CoGa on amorphous ZrO2 was studied in ML-r²SCAN (remark: a learned potential made the glass), where its unrelaxed work of separation equals 1.01 J/m².
AuY on an a-HfSiO4 substrate was studied in ML-r²SCAN (remark: a learned potential made the glass), where its unrelaxed work of separation equals 2.08 J/m².